| Crystal | Space group | System | Functional | Remark | Result |
|---|---|---|---|---|---|
| SrS | Pnma | Sr on S's site, in the growth that favours it most | ML-r²SCAN+rVV10 with HSE06 band edges | further charges may be stable | formation energy ΔE_f with the Fermi level at the center of the bandgap 1.95 eV |
| LiCu3Re6Te3Se6S2 | R-3c | Cu vacancy | an ML model of the study of a defect (r²SCAN, against HSE06's band edges) | further charges may be stable | defect formation energy E_f (E_F at midgap, most favorable chemical potentials) 0.20 eV |
| monoclinic AgYW₂O₈ | #15 | point defect N_O | an ML model of the study of a defect (r²SCAN, against HSE06's band edges) | further charges may be stable | defect formation energy E_f (E_F at midgap, most favorable chemical potentials) 3.28 eV |
| monoclinic YNbO₄ (yttrium orthoniobate) | #15 | point defect Ni_Nb, growth conditions most conducive to defect formation | ML-r²SCAN with HSE06 band edges | further charges may be stable | formation energy ΔE_f with the Fermi level at the center of the bandgap 1.13 eV |
| monoclinic K₂Sc₂NpS₆ | #12 | point defect Ba_K, growth conditions most conducive to defect formation | ML-r²SCAN with HSE06 band edges | further charges may be stable | formation energy ΔE_f with the Fermi level at the center of the bandgap -0.38 eV |
| trigonal BaTi₄O₉ (BT4) | #150 | point defect Mn_Ti | an ML model of the study of a defect (r²SCAN, against HSE06's band edges) | further charges may be stable | defect formation energy E_f (E_F at midgap, most favorable chemical potentials) 0.13 eV |
| hexagonal SrAu₁₂O₁₉ | #194 | point defect Hᵢ | an ML model of the study of a defect (r²SCAN, against HSE06's band edges) | further charges may be stable | defect formation energy E_f (E_F at midgap, most favorable chemical potentials) 0.56 eV |
| monoclinic Ag₂Al₂Te₃Se | #5 | point defect Si_Al, growth conditions most conducive to defect formation | ML-r²SCAN+rVV10 with HSE06 band edges | further charges may be stable | formation energy ΔE_f with the Fermi level at the center of the bandgap 0.90 eV |
| cubic Cd₃BeS₄ | #215 | point defect Mg_Be, growth conditions most conducive to defect formation | ML-r²SCAN with HSE06 band edges | further charges may be stable | formation energy ΔE_f with the Fermi level at the center of the bandgap -0.10 eV |
| cubic GaN (gallium mononitride) | #216 | point defect Gaᵢ, growth conditions most conducive to defect formation | ML-r²SCAN+rVV10 with HSE06 band edges | further charges may be stable | formation energy ΔE_f with the Fermi level at the center of the bandgap 5.67 eV |
| monoclinic SnSb₂O₆ | #15 | point defect Hf_Sb, growth conditions most conducive to defect formation | ML-r²SCAN with HSE06 band edges | further charges may be stable | formation energy ΔE_f with the Fermi level at the center of the bandgap 0.92 eV |
| LiY2AgS4 | P2/m | interstitial S, in the growth that favours it most | ML-r²SCAN with HSE06 band edges | further charges may be stable | formation energy ΔE_f with the Fermi level at the center of the bandgap 1.38 eV |
| monoclinic Nb₂O₅ (diniobium pentoxide) | #15 | point defect Hᵢ, growth conditions most conducive to defect formation | ML-r²SCAN with HSE06 band edges | further charges may be stable | formation energy ΔE_f with the Fermi level at the center of the bandgap -0.58 eV |
| orthorhombic CsTbZnSe₃ | #63 | point defect Al_Zn, growth conditions most conducive to defect formation | ML-r²SCAN+rVV10 with HSE06 band edges | further charges may be stable | formation energy ΔE_f with the Fermi level at the center of the bandgap -0.07 eV |
| B2O3 | Cmc21 | Cl on O's site, in the growth that favours it most | ML-r²SCAN with HSE06 band edges | further charges may be stable | formation energy ΔE_f with the Fermi level at the center of the bandgap 3.45 eV |
| cubic BaAgSeF | #198 | point defect Na_Ba, growth conditions most conducive to defect formation | ML-r²SCAN+rVV10 with HSE06 band edges | further charges may be stable | formation energy ΔE_f with the Fermi level at the center of the bandgap 0.09 eV |
| dmitryivanovite (calcium monoaluminate) | - | point defect Sc_Al, growth conditions most conducive to defect formation | ML-r²SCAN with HSE06 band edges | further charges may be stable | formation energy ΔE_f with the Fermi level at the center of the bandgap 1.13 eV |
| Cs4Li4TeS3 | P2/m | Sb on Te's site, in the growth that favours it most | ML-r²SCAN+rVV10 with HSE06 band edges | further charges may be stable | formation energy ΔE_f with the Fermi level at the center of the bandgap 0.54 eV |
| orthorhombic Sm₃AlS₆ | #36 | point defect P_S | an ML model of the study of a defect (r²SCAN, against HSE06's band edges) | further charges may be stable | defect formation energy E_f (E_F at midgap, most favorable chemical potentials) 1.31 eV |
| triclinic SrNb₂SnPd₃O₁₄ | #2 | point defect V_O, growth conditions most conducive to defect formation | ML-r²SCAN with HSE06 band edges | further charges may be stable | formation energy ΔE_f with the Fermi level at the center of the bandgap 1.40 eV |
| GaInP2 | P-4m2 | interstitial P, in the growth that favours it most | ML-r²SCAN with HSE06 band edges | further charges may be stable | formation energy ΔE_f with the Fermi level at the center of the bandgap 2.83 eV |
| SrMg2S3 | P-3m1 | Ti on Sr's site, in the growth that favours it most | ML-r²SCAN with HSE06 band edges | further charges may be stable | formation energy ΔE_f with the Fermi level at the center of the bandgap -0.02 eV |
| Ag2ZnIn2S5 | Cm | interstitial P | an ML model of the study of a defect (r²SCAN, against HSE06's band edges) | further charges may be stable | defect formation energy E_f (E_F at midgap, most favorable chemical potentials) 2.09 eV |
| tetragonal MgHgZn₂Te₄ | #121 | point defect V_Mg, growth conditions most conducive to defect formation | ML-r²SCAN with HSE06 band edges | further charges may be stable | formation energy ΔE_f with the Fermi level at the center of the bandgap 0.81 eV |
| Li2BaSrSb2 | P-3m1 | interstitial Na | an ML model of the study of a defect (r²SCAN, against HSE06's band edges) | further charges may be stable | defect formation energy E_f (E_F at midgap, most favorable chemical potentials) 0.66 eV |
| hexagonal Ba₄Nb₂O₉ | #176 | point defect Baᵢ, growth conditions most conducive to defect formation | ML-r²SCAN with HSE06 band edges | further charges may be stable | formation energy ΔE_f with the Fermi level at the center of the bandgap 0.57 eV |
| rhombohedral Al₅In₂SnSb₅Te₃Se₄ | #146 | point defect Fᵢ | an ML model of the study of a defect (r²SCAN+rVV10, against HSE06's band edges) | further charges may be stable | defect formation energy E_f (E_F at midgap, most favorable chemical potentials) 1.05 eV |
| Ta4Co5Sb5 | I-4 | Fe on Co's site | an ML model of the study of a defect (r²SCAN, against HSE06's band edges) | further charges may be stable | defect formation energy E_f (E_F at midgap, most favorable chemical potentials) 0.52 eV |
| GeSi2O6 | C2/c | Al on Ge's site, in the growth that favours it most | ML-r²SCAN with HSE06 band edges | further charges may be stable | formation energy ΔE_f with the Fermi level at the center of the bandgap 0.46 eV |
| rhombohedral SrZr₄(AsO₄)₆ | #148 | point defect Si_As, growth conditions most conducive to defect formation | ML-r²SCAN with HSE06 band edges | further charges may be stable | formation energy ΔE_f with the Fermi level at the center of the bandgap 0.65 eV |
| GaSe | P63/mmc | interstitial Mg, in the growth that favours it most | ML-r²SCAN+rVV10 with HSE06 band edges | further charges may be stable | formation energy ΔE_f with the Fermi level at the center of the bandgap 1.86 eV |
| monoclinic Y₂SiO₅ (yttrium oxyorthosilicate) | #14 | point defect Cd_Si, growth conditions most conducive to defect formation | ML-r²SCAN with HSE06 band edges | further charges may be stable | formation energy ΔE_f with the Fermi level at the center of the bandgap 2.18 eV |